Machine-learned estimates follow: all values approximate what the named method would give, and none is a calculation or measurement. Some random noise has been added.

The short answer is that the estimated r²SCAN separation energy per unit area (after relaxation, impurity kept on the side that minimizes the energy) for the Cu(111)/tetragonal zirconia-type ZrO$_{2}$(101) interface with 13.2 atoms/nm² of O (remark: not checked against measurements) is 0.1 J m⁻².
Estimated r2SCAN+rVV10 | Rh(001) on LaPO$_{4}$(010) with S at 0.58 monolayer coverage between them (remark: this method failed a lab check: a work of adhesion's change between two substrates) | work of separation | about 0.5 J m⁻²
Q: What is the estimated r2SCAN+rVV10 work of separation (relaxed separated slabs minus the joined interface, per unit area, with the impurity on its preferred side) for Ag(111) in contact with OsO$_{2}$(101) across an interface containing O at a coverage of 0.85 ML (remark: this method has passed no lab check, and failed one on pairs that react)? A: 1.73 J m⁻².
In this work, the separation energy per unit area (after relaxation, impurity kept on the side that minimizes the energy) for NaCl(001) coated with Au(001), with O at 1/4 monolayer coverage at the boundary (remark: this method failed a lab check: a work of adhesion's change between two substrates) at the estimated r2SCAN+rVV10 level is 0.44 J m⁻².
Within the estimated r2SCAN+rVV10 approximation, the relaxed separation work (lower of the values for leaving the impurity on the film or on the substrate) for a layer of In(101) on a substrate of TiN(110) with an amount of O equivalent to 1.12 ML sandwiched between them (remark: this method has passed no lab check, and failed one on pairs that react) takes the value 1.30 J m⁻².
For reference, the estimated r²SCAN relaxed work of separation for Ag(111)/RuO$_{2}$(101) with 0.62 ML of Cl between film and substrate (remark: not checked against measurements) is 0.5 J m⁻².
Going by estimated r²SCAN, the film-substrate work of separation (including relaxation, with the impurity remaining on the surface where it is more stable) for a film of TiN(001) on TaN-terminated Ta$_{2}$N(-12-11) with an amount of B equivalent to 0.38 ML at the interface (remark: not checked against measurements) should be 1.9 J m⁻².
In the estimated r2SCAN+rVV10 description of an interface holding 3.5 S atoms per square nanometre between Pt(111) and Ga-terminated Ti$_{2}$GaC(0001) (remark: this method has passed no lab check, and failed one on pairs that react), the relaxed work of separation (impurity left on the energetically preferred surface) is 1.9 J m⁻².
Density functional theory with estimated r2SCAN+rVV10 puts the relaxed separation energy per unit area for the interface between La(111) and B-terminated Ta$_{2}$B(001) containing 5.2 N atoms per square nanometre (remark: this method has passed no lab check, and failed one on pairs that react) at about 2.47 J m⁻².
In estimated r²SCAN, the interfacial work of separation (both surfaces relaxed, impurity retained by the one that binds it more strongly) associated with the Tl(0001)/MgF$_{2}$(101) boundary decorated with F at a coverage of 1.00 ML (remark: not checked against measurements) is 0.6 J m⁻².
Estimated r²SCAN puts the relaxed adhesion energy (work per area to split the interface, minimized over which surface keeps the impurity) for the Sn(100)-on-Nb-terminated Nb$_{2}$AlC(0001) interface carrying a sheet density of 9.0e14 C atoms per cm² (remark: not checked against measurements) at about 1.61 J m⁻².
Modelling Bi(0001) bonded to GaN(10-10) with 12.9 atoms of B per square nanometre in between (remark: this method failed its lab check) with estimated r2SCAN+rVV10, one finds that the relaxed separation work is 0.7 J m⁻².
